Approximate values from a learned model for known or invented materials (not simulated directly).

Crystal; Theory; Result
GaAs/In0.3125Al0.6875As0.0625P0.9375 on GaAs0.1875P0.8125(001); ML-HSE06 + spin-orbit coupling; estimated bandgap of In0.3125Al0.6875As0.0625P0.9375 1.96 eV
InxAl1−xP (x = 0.8125)–InxAl1−xAs (x = 0.6875) heterointerface on InAs(001); ML-HSE06 + spin-orbit coupling; estimated bandgap of In0.6875Al0.3125As 0.77 eV